Estimated by a model fitted to DFT

Q: What does estimated r²SCAN+rVV10 give for a film of In(101) on SnO₂(110) (remark: this method failed a lab check: a work of adhesion's change between two substrates)?
A: The interfacial cleavage energy is 1.3 J/m^2.

Q: What does estimated r²SCAN+rVV10 give for cubic HfRu(100) on top of tetragonal YB₄(001)?
A: The work of separation (WoS) is 5.9 J/m^2.

Task: estimate the estimated r²SCAN+rVV10 result for hexagonal VP(101̄0) on top of face-centered cubic Al(110).
Answer: work of separation (WoS) 2.1 J/m^2

Q: What does estimated r²SCAN+rVV10 give for cubic SrZrO₃(110) on top of cubic Mg₂Sn(111)?
A: The work of separation (WoS) is 1 J/m^2.

Task: estimate the estimated r²SCAN+rVV10 result for Pm-3n Mo3Ga(110) on Fm-3m KCl(110) (remark: this method failed a lab check: work of separation).
Answer: work of separation (WoS) 0.8 J/m^2

Q: What does estimated r²SCAN+rVV10 give for tetragonal Mn₂Au(110) on top of body-centered cubic Li(110)?
A: The work of separation (WoS) is 1.9 J/m^2.

Task: estimate the estimated r²SCAN+rVV10 result for antifluorite Be₂C(111) on top of rhombohedral ScCl₃(0001).
Answer: work of separation (WoS) 0.3 J/m^2

Q: What does estimated r²SCAN+rVV10 give for TiSi₂(010) [Fddd] on top of orthorhombic CoGe₂(110)?
A: The work of separation (WoS) is 3.2 J/m^2.

Task: estimate the estimated r²SCAN+rVV10 result for simple cubic Po(100) on top of full-Heusler Co₂FeAl(110).
Answer: work of separation (WoS) 1.7 J/m^2

Q: What does estimated r²SCAN+rVV10 give for fcc Cu(100) on top of B2 TbZn(111)?
A: The work of separation (WoS) is 2.7 J/m^2.

Task: estimate the estimated r²SCAN+rVV10 result for I4/mmm SnF4(001) on P4/nmm SnO(001).
Answer: work of separation (WoS) 0.4 J/m^2

Task: estimate the estimated r²SCAN+rVV10 result for orthorhombic MoGe₂(001) on top of monoclinic HfO₂(111̄) (remark: this method failed a lab check: work of separation).
Answer: work of separation (WoS) 1.6 J/m^2

Task: estimate the estimated r²SCAN+rVV10 result for cubic FeCo(110) on top of rhombohedral CuAlO₂(011̄2) (remark: this method failed a lab check: work of separation).
Answer: work of separation (WoS) 1.5 J/m^2

Q: What does estimated r²SCAN+rVV10 give for a film of Li(110) on ZrN(110) (remark: this method has passed no lab check, and failed one on pairs that react)?
A: The interfacial cleavage energy is 2.3 J/m^2.

Q: What does estimated r²SCAN+rVV10 give for hexagonal Tm(101̄1) on top of tetragonal La₂O₂Te(103) (remark: this method failed a lab check: work of separation)?
A: The work of separation (WoS) is 1.7 J/m^2.

Task: estimate the estimated r²SCAN+rVV10 result for cubic BaNbO₃(111) on top of trigonal CaCd₂As₂(0001) (remark: this method failed a lab check: work of separation).
Answer: work of separation (WoS) 1.4 J/m^2

Q: What does estimated r²SCAN+rVV10 give for tetragonal Nb₅Ge₃(110) on top of tetragonal MnIr(110)?
A: The work of separation (WoS) is 4.3 J/m^2.

Q: What does estimated r²SCAN+rVV10 give for B1 HoS(100) on top of hexagonal NbB₂(101̄1)?
A: The work of separation (WoS) is 1.7 J/m^2.

Task: estimate the estimated r²SCAN+rVV10 result for rhombohedral BaNiF₆(101̄0) on top of triclinic Ca₂V₂O₇(101).
Answer: work of separation (WoS) 0.8 J/m^2

Q: What does estimated r²SCAN+rVV10 give for cubic YZn(110) on top of SiO₂(100) [I4̄2d] (remark: this method failed a lab check: work of separation)?
A: The work of separation (WoS) is 2.8 J/m^2.

Q: What does estimated r²SCAN+rVV10 give for hexagonal MoC(101̄0) on top of MgCu2-type ScNi₂(111)?
A: The work of separation (WoS) is 4.7 J/m^2.

Q: What does estimated r²SCAN+rVV10 give for a film of La(001) on Sr-terminated SrMoO₃(001) (remark: this method has passed no lab check, and failed one on pairs that react)?
A: The interfacial cleavage energy is 1.3 J/m^2.

Task: estimate the estimated r²SCAN+rVV10 result for cubic Si(100) on top of cubic Mg₂Ge(111).
Answer: work of separation (WoS) 1.3 J/m^2

Task: estimate the estimated r²SCAN+rVV10 result for hexagonal CdSe(101̄0) on top of cubic Na₂Se(111).
Answer: work of separation (WoS) 0.4 J/m^2